Machine-learning estimates, not calculations

ML-predicted r²SCAN+rVV10 predicts that TaNi2(110) on a FeNi3(111) substrate has a work of separation of 5.3 J/m². ML-predicted r²SCAN+rVV10 gives TaP(103) on a KNO3(11-20) substrate (remark: this method failed a lab check: work of separation) a work of separation of 0.6 J/m². ML-predicted r²SCAN+rVV10 gives Pt2Ge(10-10) on an Ag(110) substrate a work of separation of 2.4 J/m². ML-predicted r²SCAN+rVV10 predicts that BaAg5(11-21) on an YNbO4(010) substrate (remark: this method failed a lab check: work of separation) has a work of separation of 0.7 J/m². ML-predicted r²SCAN+rVV10 predicts that CaCd2As2(0001) on a NaF(100) substrate has a work of separation of 0.3 J/m². ML-predicted r²SCAN+rVV10 gives Be(0001) on a TaNi2(001) substrate a work of separation of 4.2 J/m². ML-predicted r²SCAN+rVV10 predicts that Ta2Te3(20-1) on a TaSe3(10-2) substrate has a work of separation of 0.3 J/m². ML-predicted r²SCAN+rVV10 predicts that DyH2(111) on a ZrGe2(010) substrate has a work of separation of 2.3 J/m². ML-predicted r²SCAN+rVV10 gives LaPd3(110) on a cubic HfO2(110) substrate (remark: this method failed a lab check: work of separation) a work of separation of 1.6 J/m². ML-predicted r²SCAN+rVV10 gives FeF2(101) on a MgF2(101) substrate a work of separation of 1.8 J/m². ML-predicted r²SCAN+rVV10 gives ScNi2(100) on an InSb(100) substrate (remark: this method failed a lab check: work of separation) a work of separation of 2.7 J/m². ML-predicted r²SCAN+rVV10 predicts that ThRh3(110) on an AgInS2(101) substrate (remark: this method failed a lab check: work of separation) has a work of separation of 2.6 J/m². ML-predicted r²SCAN+rVV10 predicts that CuScO2(11-20) on a ZnIn2Se4(100) substrate has a work of separation of 0.6 J/m². ML-predicted r²SCAN+rVV10 predicts that Pmmn TaNi3(100) on Fm-3m Pb(100) has a work of separation of 2.3 J/m². ML-predicted r²SCAN+rVV10 gives In(101) on NaTaO3(001) (orthorhombic perovskite structure) (remark: this method failed a lab check: a work of adhesion's change between two substrates) a work of separation of 0.5 J/m². ML-predicted r²SCAN+rVV10 predicts that TaTe4(100) on a CaO2(001) substrate (remark: this method failed a lab check: work of separation) has a work of separation of 0.3 J/m². ML-predicted r²SCAN+rVV10 gives MgB2(10-11) on a GeSe(100) substrate (remark: this method failed a lab check: work of separation) a work of separation of 1 J/m². ML-predicted r²SCAN+rVV10 predicts that PdGe(101) on a Mg(0001) substrate has a work of separation of 2.1 J/m². ML-predicted r²SCAN+rVV10 predicts that R-3m KYS2(0001) on P-4m2 CdZnTe2(100) [zincblende (110)] has a work of separation of 0.2 J/m². ML-predicted r²SCAN+rVV10 predicts that R-3 CaSnO3(10-14) on Cmcm Sr2Ta2O7(010) has a work of separation of 1.2 J/m². ML-predicted r²SCAN+rVV10 gives Pb(001) deposited on Mo2N(101) (anti-anatase type) (remark: this method has passed no lab check, and failed one on pairs that react) a work of separation of 1.7 J/m². ML-predicted r²SCAN+rVV10 gives Fd-3m ZrW2(110) on I4/mmm TiH2(112) a work of separation of 4.4 J/m². ML-predicted r²SCAN+rVV10 predicts that MgAg(100) on a BaSiF6(11-20) substrate (remark: this method failed a lab check: work of separation) has a work of separation of 0.6 J/m². ML-predicted r²SCAN+rVV10 gives P63/mmc Hf(10-11) on R-3 MgPSe3(0001) (remark: this method failed a lab check: work of separation) a work of separation of 3.3 J/m².